Compound; Space group; Case; Theory; Remark; Result
AuGa3; P42/mnm, no. 136; -; ML-r2SCAN; -; orientation-averaged linear expansion coefficient α(300 K) 18.3 ×10⁻⁶ K⁻¹
a-Zr21.6Y12.8Ti1.1O64.5; -; -; ML-r2SCAN; a learned potential made the glass; ε_s 22.2
amorphous germanium-silicon-selenium-sulfur (31 at.% Ge, 27 at.% Si, 14 at.% Se and 28 at.% S); -; -; ML-HSE06; a learned potential made the glass; predicted electronic gap not counting tail states 2.00 eV
amorphous germanium-silicon-tellurium (86 at.% Ge, 8 at.% Si and 6 at.% Te); -; -; ML-r2SCAN+rVV10; a learned potential made the glass; E_form 0.19 eV/atom
Cs5SnH2IrF15; P21/c, no. 14; -; ML-r2SCAN; -; E_form -2.56 eV/atom
a-Zr0.8Si0.2O2/SiGe interface; -; -; ML-r2SCAN with hybrid band edges; "a learned potential made the glass; this method failed a lab check"; CBO (insulator relative to the semiconductor) 1.75 eV
V2Zn12Cu3Ni3; Pmmn, no. 59; -; ML-r2SCAN; -; bulk modulus B 127 GPa
a-Al36.4Hf7.5O29.2N26.9; -; -; ML-r2SCAN+rVV10; a learned potential made the glass; Young's modulus (Y) 186 GPa
BaSO4; P6222, no. 180; -; ML-r2SCAN; -; elastic shear modulus 18.6 GPa
CuB5Te8; P-42m, no. 111; -; ML-r2SCAN+rVV10; -; electron effective mass 0.45 m_e
(0001) Ta13TcSn14 surface; R-3, no. 148; -; ML-r2SCAN; -; surface formation energy 1.07 J/m2
CsF(100) on a LiO(10-10) substrate; -; -; ML-r2SCAN+rVV10 with HSE06 band edges; -; E_v(film) - E_v(substrate) -2.45 eV
(10-10) Fe(BrO3)3 surface; P63, no. 173; from the bulk band edges; ML-r2SCAN; -; ionization potential 8.77 eV
Pt2Ge/InAs(001) contact; -; -; ML-r2SCAN; -; energy per unit interface area 0.49 J/m2
BiSc(BO3)2; R-3, no. 148; -; ML-r2SCAN; -; high-frequency dielectric constant 4.12
U(SCN)2; C2/c, no. 15; -; ML-r2SCAN; without LO-TO splitting; ω_max(Γ) 2216 cm^-1
Sr4LaAsTe2Se2; R3m, no. 160; -; ML-G0W0 with spin-orbit coupling; -; predicted band gap E_g 1.96 eV
Rb12Zn17GeS24; C2, no. 5; -; ML-r2SCAN+rVV10; -; hole effective mass 5.0 m_e
Fm-3m BaO(100) on P42/nmc HfO2(100); -; -; ML-r2SCAN+rVV10 with HSE06 band edges; -; E_v(film) - E_v(substrate) 0.92 eV
a-Si27.6La5.2Mg4.5O53.3N9.4; -; -; an ML model of a learned potential; -; mass density 3.13 g/cc
(111) As24TaSb7S48 surface; P1, no. 1; -; ML-r2SCAN+rVV10; -; surface formation energy 0.22 J/m2
Cs2W3O9(TeO3); P31c, no. 159; (10-13) surface; ML-r2SCAN; -; surface formation energy 0.49 J/m2
MgO; -; substitutional Cu impurity at the Mg site (Cu_Mg); ML-PBE0; further charges may be stable; (0/-) thermodynamic transition level above the valence band edge 4.32 eV
a-Si27.2Ba11.7O51.4N9.8; -; -; ML-r2SCAN with HSE06's shift; "a learned potential made the glass; this method failed a lab check"; predicted E_Tauc 5.35 eV